Rough figures, taken from calculations and perturbed at random

| Compound | Space group | System | Method | Remark | Result |
|---|---|---|---|---|---|
| monoclinic HfO2 | - | Sn atom occupying a Hf site paired with a N atom at an interstitial site | approximate HSE06 | Sn_Hf–N_i(+5) may not be converged | position of the +5/+3 level above the VBM 0.12 eV |
| α-Al2O3 | - | C_O-Ga_Al complex | approximate HSE06 | C_O–Ga_Al(+4) may not be converged | (+4/+3) level measured from the valence band maximum 1.45 eV |
| wurtzite GaN | - | Be on Ga's site next to Mn on Ga's site | approximate HSE06 | - | transition level above valence band (-1/-2) 2.07 eV |
| Hf0.5Zr0.5O2 in hafnia's polar orthorhombic form, with Hf and Zr in alternate (001) planes | - | V_Zr vacancy paired with a hydrogen atom at an interstitial site | approximate HSE06 | the host may rearrange around v_Zr–H_i(+1); the host may rearrange around v_Zr–H_i(0) | transition level above valence band (+1/0) 2.08 eV |
| β-Ga2O3 | C2/m | Zr at a Ga site paired with the Ga vacancy | approximate HSE06 | Zr_Ga–v_Ga(+2) can rearrange into a lower defect; the host may rearrange around Zr_Ga–v_Ga(+2); the host may rearrange around Zr_Ga–v_Ga(+1); Zr_Ga–v_Ga can rearrange into a lower defect | ε(+2/+1) − E_V 0.7 eV |
| 4H-SiC | - | Al on the Si sublattice and B on the Si sublattice on neighbouring sites | approximate HSE06 | - | ε(-1/-2) − E_V 1.33 eV |
| α-quartz SiO2 | P3221 | nearest-neighbour pair of substitutional Zr on the Si site and Li at an interstitial site | approximate HSE06 | the host may rearrange around Zr_Si–Li_i(-1) | thermodynamic 0/-1 level above the valence band 6.26 eV |
| bulk hexagonal BN | - | nearest-neighbour pair of a single B atom replacing N and C occupying one N site | approximate HSE06 | - | +1/0 level relative to the VBM 2.21 eV |
| zinc-blende GaP | - | first-neighbour pair formed by the Ga monovacancy and a single N atom replacing P | approximate HSE06 | N_P–v_Ga(+1) can rearrange into a lower defect; the host may rearrange around N_P–v_Ga(+1); N_P–v_Ga can rearrange into a lower defect; at or just beyond a band edge in HSE06 | thermodynamic +1/0 level above the valence band 0.2 eV |